A fitted model's guesses (not calculations)

## La5O4(TeO3)2Br3 (C2/m)
ML-r2SCAN shifted to the HSE06 gap results
long-wavelength refractive index: 1.98

## In3Si5AsH4S3O8 (C2)
ML-r2SCAN+rVV10 shifted to the HSE06 gap results
long-wavelength refractive index: 1.95

## Mo2NbTaNaRbO12 (P-1)
ML-r2SCAN shifted to the HSE06 gap with spin–orbit coupling results
long-wavelength refractive index: 1.98

## mawsonite (SnFe2Cu6S8)
ML-r2SCAN shifted to the HSE06 gap results
long-wavelength refractive index: 3.37

## C6H15Cl3N3P3 (P-1)
ML-r2SCAN+rVV10 shifted to the HSE06 gap results
long-wavelength refractive index: 1.82

## Rb2PFCl6 (P2/m)
ML-r2SCAN+rVV10 shifted to the HSE06 gap results
long-wavelength refractive index: 1.72

## SrCa3Hf4O12 (Pm)
ML-r2SCAN shifted to the HSE06 gap results
long-wavelength refractive index: 1.95

## NdLaRb2Se4 (P2/m)
ML-r2SCAN+rVV10 shifted to the HSE06 gap results
long-wavelength refractive index: 2.25

## Fe4Co3TbO12 (Im-3)
ML-r2SCAN+U shifted to the HSE06 gap results
long-wavelength refractive index: 2.47

## Ag2Li2Cs2AsP (Cm)
ML-r2SCAN shifted to the HSE06 gap results
long-wavelength refractive index: 2.66

## Sn2KRbO3 (P213)
ML-r2SCAN+rVV10 shifted to the HSE06 gap results
long-wavelength refractive index: 2.10

## Co3O5Ge (Pbam)
ML-r2SCAN+U shifted to the HSE06 gap results
long-wavelength refractive index: 2.00

## K2ZnCoF6 (P4/mmm)
ML-r2SCAN+U shifted to the HSE06 gap results
long-wavelength refractive index: 1.490

## HgSn2CdZrO8 (P-4)
ML-r2SCAN shifted to the HSE06 gap results
long-wavelength refractive index: 2.13

## C14H10ZnN6O4 (Cc)
ML-r2SCAN+rVV10 shifted to the HSE06 gap results
long-wavelength refractive index: 1.75

## SnMg4Se2S4 (C2/c)
ML-r2SCAN+rVV10 shifted to the HSE06 gap results
long-wavelength refractive index: 2.53

## C12H32Ta2O20P4Sn6 (P-1)
ML-r2SCAN+rVV10 shifted to the HSE06 gap results
long-wavelength refractive index: 1.80

## Al7Se10 (R32)
ML-r2SCAN+rVV10 shifted to the HSE06 gap results
long-wavelength refractive index: 2.35

## SrCs3F7 (Cm)
ML-r2SCAN shifted to the HSE06 gap results
long-wavelength refractive index: 1.535

## PtPd3Rb2O6 (R-3m)
ML-r2SCAN shifted to the HSE06 gap results
long-wavelength refractive index: 2.22

## SnCrCdO6 (P2221)
ML-r2SCAN+U shifted to the HSE06 gap results
long-wavelength refractive index: 2.39

## WZnMgEuO6 (C2/c)
ML-r2SCAN+U shifted to the HSE06 gap results
long-wavelength refractive index: 2.26

## InBiMg2Te5 (Cmc21)
ML-r2SCAN+rVV10 shifted to the HSE06 gap results
long-wavelength refractive index: 3.15

## I2C3 (Pnnm)
ML-r2SCAN shifted to the HSE06 gap results
long-wavelength refractive index: 2.21